Surrogate-model predictions

Cr(110) on MgWO4(−111) (wolframite structure) | estimated r²SCAN+rVV10 (remark: this method failed a lab check: a work of adhesion's change between two substrates) | work of separation 1.9 J/m²
PbFCl-type BaHCl(001)/cubic PbSe(111) junction | estimated r²SCAN+rVV10 | work of separation 0.2 J/m²
monoclinic Ta6S(10-1)/tetragonal HfO2(001) junction | estimated r²SCAN+rVV10 (remark: this method failed a lab check: work of separation) | work of separation 2.1 J/m²
P2/c YTaO4(010) on R-3m RbHoS2(0001) | estimated r²SCAN+rVV10 | work of separation 0.2 J/m²
hexagonal Be(10-11)/hexagonal GaN(10-10) junction | estimated r²SCAN+rVV10 (remark: this method failed a lab check: work of separation) | work of separation 2.1 J/m²
P63/mmc La(0001) on Pnnm Ti2Se(100) | estimated r²SCAN+rVV10 | work of separation 2.3 J/m²
Pnma TiB(210) on P63/mmc WS2(0001) | estimated r²SCAN+rVV10 (remark: this method failed a lab check: work of separation) | work of separation 0.7 J/m²
Im-3m Li(110) on I4/m Nb21S8(110) | estimated r²SCAN+rVV10 | work of separation 2 J/m²
CsCl-type NdCd(100)/cubic CaF2(111) junction | estimated r²SCAN+rVV10 (remark: this method failed a lab check: work of separation) | work of separation 0.5 J/m²
interface between La(001) and Ta-ended tungsten carbide-type TaN(10−12) | estimated r²SCAN+rVV10 (remark: this method has passed no lab check, and failed one on pairs that react) | work of separation 2.7 J/m²
hexagonal LaGa2(10-11)/tetragonal TiAlN2(001) [rock salt (100)] junction | estimated r²SCAN+rVV10 | work of separation 1.7 J/m²
Fm-3m Al(100) on P42/mnm MgSb2O6(001) | estimated r²SCAN+rVV10 (remark: this method failed a lab check: work of separation) | work of separation 4.6 J/m²
B2 HoRh(110)/face-centered cubic Ag(111) junction | estimated r²SCAN+rVV10 | work of separation 2.2 J/m²
Fm-3m Rh(111) on I-42d CaGeN2(001) | estimated r²SCAN+rVV10 (remark: this method failed a lab check: work of separation) | work of separation 2.8 J/m²
cubic LaPb3(110)/monoclinic InNbO4(010) junction | estimated r²SCAN+rVV10 (remark: this method failed a lab check: work of separation) | work of separation 1.4 J/m²
orthorhombic ScGe(001)/cubic NbO(100) junction | estimated r²SCAN+rVV10 | work of separation 2.7 J/m²
Cmcm Sr2Ta2O7(010) on P4/nmm BiOCl(001) | estimated r²SCAN+rVV10 | work of separation 0.4 J/m²
hexagonal Nb4AlC3(0001)/cubic SnF3(111) junction | estimated r²SCAN+rVV10 (remark: this method failed a lab check: work of separation) | work of separation 1.5 J/m²
interface between Cu3Au(111) and YVO4(110) | estimated r²SCAN+rVV10 (remark: this method failed a lab check: a work of adhesion's change between two substrates) | work of separation 0.7 J/m²
Pnma TiSi(210) on Fm-3m YSb(100) | estimated r²SCAN+rVV10 | work of separation 1.4 J/m²
P63/mcm Hf5Si3(10-10) on P63/mmc Ru(10-11) | estimated r²SCAN+rVV10 | work of separation 5.4 J/m²
tetragonal NbP(101)/hexagonal Mo2GaC(10-10) junction | estimated r²SCAN+rVV10 | work of separation 2.5 J/m²
hexagonal Si3N4(10-10)/TiSi2-type RuAl2(111) junction | estimated r²SCAN+rVV10 | work of separation 2.7 J/m²
tetragonal La2O2Te(102)/rhombohedral NaNO3(10-14) junction | estimated r²SCAN+rVV10 | work of separation 0.5 J/m²
interface between Cu(001) and MoB2(01−12) | estimated r²SCAN+rVV10 (remark: this method has passed no lab check, and failed one on pairs that react) | work of separation 3.4 J/m²
β-Mn-type Mo3Al2C(100)/orthorhombic V3B4(001) junction | estimated r²SCAN+rVV10 | work of separation 5.8 J/m²
orthorhombic Ba3P4(010)/rhombohedral TlErS2(0001) junction | estimated r²SCAN+rVV10 | work of separation 0.5 J/m²
Pnma Co2Si(100) on P-3m1 Hf2N2S(01-11) | estimated r²SCAN+rVV10 (remark: this method failed a lab check: work of separation) | work of separation 2.5 J/m²
pyrite CoS2(100)/orthorhombic antiperovskite Ba3GeO(010) junction | estimated r²SCAN+rVV10 (remark: this method failed a lab check: work of separation) | work of separation 1.2 J/m²
interface between Cu3Au(111) and Si-ended Ti3SiC2(0001) | estimated r²SCAN+rVV10 (remark: this method has passed no lab check, and failed one on pairs that react) | work of separation 3 J/m²
tetragonal TaMoN(001)/cubic Cu3Au(100) junction | estimated r²SCAN+rVV10 | work of separation 2 J/m²
R-3m KNdS2(0001) on R-3m Bi2Se3(0001) | estimated r²SCAN+rVV10 | work of separation 0.3 J/m²